Surrogate-model predictions

Compound	Theory	Remark	Interfacial work of separation [J m-2]
I4/mmm NbPd3(101) on R-3m Ti5Al2C3(0001)	ML-predicted r2SCAN+rVV10	-	4.26
P-6m2 NbN(10-11) on P63/mmc Re(10-10)	ML-predicted r2SCAN+rVV10	-	4.61
I41/amd ScPO4(110) on Pnma LaBO3(011)	ML-predicted r2SCAN+rVV10	-	0.57
NbC(100)/FePd(101) stack	ML-predicted r2SCAN+rVV10	-	2.59
Al(001)/ReB$_2$(11−20)	ML-predicted r2SCAN+rVV10	this method has passed no lab check, and failed one on pairs that react	3.81
TaP(001)/Sc$_3$InN(100) stack	ML-predicted r2SCAN+rVV10	-	3.26
TiAl(101)/AgScSe$_2$(10-12) stack	ML-predicted r2SCAN+rVV10	this method failed a lab check: work of separation	1.64
4H SiC(10-10)/Li$_2$PdO$_2$(011) stack	ML-predicted r2SCAN+rVV10	-	1.97
FeCo(110)/tetragonal MoO$_2$(100) stack	ML-predicted r2SCAN+rVV10	-	2.08
Au(001)/Ta$_2$C(01−12)	ML-predicted r2SCAN+rVV10	this method has passed no lab check, and failed one on pairs that react	3.51
Mo$_2$B(001)/NbP(103) stack	ML-predicted r2SCAN+rVV10	-	4.29
La$_3$TaO$_7$(110)/Ge(111) stack	ML-predicted r2SCAN+rVV10	-	1.48
Ni(001)/Al-terminated AlB$_2$(0001)	ML-predicted r2SCAN+rVV10	this method has passed no lab check, and failed one on pairs that react	5.22
AlP(110)/CsICl$_2$(01-12) stack	ML-predicted r2SCAN+rVV10	-	0.85
tetragonal YSi$_2$(001)/Pt(100) stack	ML-predicted r2SCAN+rVV10	-	5.81
Gd$_2$Ti$_2$O$_7$(110)/ThO$_2$(110) stack	ML-predicted r2SCAN+rVV10	-	1.11
Bi(0001)/KCl(110)	ML-predicted r2SCAN+rVV10	this method failed a lab check: a work of adhesion's change between two substrates	0.23
Ta(100)/Cu(100) stack	ML-predicted r2SCAN+rVV10	-	3.65
BaNb$_4$O$_6$(001)/FeB(110) stack	ML-predicted r2SCAN+rVV10	-	1.6
TaIr$_3$(110)/Si(100) stack	ML-predicted r2SCAN+rVV10	this method failed a lab check: work of separation	4.87
InP(110)/CuRhO$_2$(01-12) stack	ML-predicted r2SCAN+rVV10	-	1.63
Ce(111)/Ta$_2$O$_5$(111)	ML-predicted r2SCAN+rVV10	this method failed a lab check: a work of adhesion's change between two substrates	2.14
Gd$_2$BiO$_2$(101)/PbF$_2$(111) stack	ML-predicted r2SCAN+rVV10	this method failed a lab check: work of separation	1.28
Au(110)/ZrIr$_3$(100) stack	ML-predicted r2SCAN+rVV10	-	3.83